ML estimates:

Q: What does ML-r2SCAN+U+rVV10 give for C12H16Br3KMnO15 (space group P1)?
A: The hole mass is 10.0 m_e.

Task: estimate the ML-r2SCAN with HSE06's shift result for a-Si15.9Bi15.5P3.9O64.7 (remark: a learned potential made the glass; this method failed a lab check).
Answer: estimated Tauc gap 4.29 eV

Q: What does ML-r2SCAN with HSE06 band edges give for a Ca antisite on the Sr site (Ca_Sr) in CaSr2BN3 (space group P4/mmm) (under the most favorable growth conditions for the defect) (remark: further charges may be stable)?
A: The formation energy with Fermi level in mid gap is -0.03 eV.

Task: estimate the ML-r2SCAN+U result for Ba2LaNi18Mo4O30 (space group P21/c).
Answer: mean electron mass 8.7 electron masses

Q: What does ML-r2SCAN+rVV10 give for a-Sc16.4Hf13.4In7.5O62.7 (remark: a learned potential made the glass)?
A: The Young's modulus is 134 GPa.

Task: estimate the ML-r2SCAN meta-GGA result for the AlTiCo2 (110) surface (space group Fm-3m).
Answer: adsorption energy of CO by r2SCAN -2.43 eV

Task: estimate the ML-r2SCAN+U result for the V2AcGdO8 (112) surface (space group I-4m2).
Answer: ionization potential 6.99 eV

Q: What does ML-DFT (PBEsol) give for Pd4CdAl3 (space group P3m1)?
A: The bulk modulus is 150 GPa.

Task: estimate the ML-HSE06 hybrid DFT result for HfGdKO4 (space group Cmcm).
Answer: estimated band gap 5.24 eV

Q: What does ML-HSE06 hybrid DFT give for amorphous Si54Al31Ta15 oxynitride with 34% N (remark: a learned potential made the glass)?
A: The estimated gap with tail states is 3.71 eV.

Task: estimate the ML-HSE06 hybrid DFT result for a Li substitutional on Zn (Li_Zn) in Zn3HgTe4 (space group Pmn21) (remark: further charges may be stable).
Answer: transition level above valence band (0/-1) 0.04 eV

Q: What does ML-r2SCAN+U and PBEsol+U give for Al4Cu3YO12 (space group P21)?
A: The electronic permittivity is 8.4.

Task: estimate the ML-RPBE result for the NbTaC2 (01-12) surface (space group R-3m).
Answer: adsorption energy of CO by RPBE -0.87 eV

Q: What does ML-r2SCAN meta-GGA give for amorphous Nb62La28Zr10 oxide (remark: a learned potential made the glass)?
A: The static dielectric constant is 23.1.

Q: What does ML-HSE06 + SOC give for the junction between AlxGa1−xSb (x = 0.25) and InxAl1−xSb (x = 0.0625), (001) orientation, at the in-plane lattice constant of In0.875Ga0.125As (remark: this method failed a lab check)?
A: The electron barrier from the first layer into the second is 0.05 eV.

Task: estimate the ML-r2SCAN meta-GGA result for PdWTi2 (space group Fm-3m).
Answer: shear modulus 83 GPa

Task: estimate the ML-HSE06+D3 result for SF2 (space group Pnma).
Answer: energy of formation -1.22 eV per atom

Q: What does ML-r2SCAN+rVV10 with HSE06 band edges give for a VSe2 contact to ML SnS (remark: this method failed a lab check)?
A: The electron barrier is 1.78 eV.

Q: What does ML-HSE06 hybrid DFT give for a C substitutional on N (C_N) in Al3CdSiN5 (space group P21) (remark: further charges may be stable)?
A: The transition level above valence band (0/-1) is 1.49 eV.

Task: estimate the ML-r2SCAN+rVV10 result for a-Al23Si10.9Na6.5O59.6 (remark: a learned potential made the glass).
Answer: formation energy -3.05 eV/atom

Task: estimate the ML-r2SCAN meta-GGA result for PtKIO6 (space group P312).
Answer: mean electron mass 2.53 electron masses

Q: What does ML-r2SCAN+rVV10 give for the (10-10) surface of La3BeSbS7 (space group P63)?
A: The surface energy is 0.64 J/m².

Q: What does ML-r2SCAN meta-GGA give for Ca3SiO4Cl2 (space group P-1) (remark: without LO-TO splitting)?
A: The top optical phonon is 973 cm⁻¹.

Q: What does ML-r2SCAN+rVV10 with HSE06 band edges give for the V(110)/LiGaO2(100) (β-NaFeO2 type) interface?
A: The electron barrier is 0.84 eV.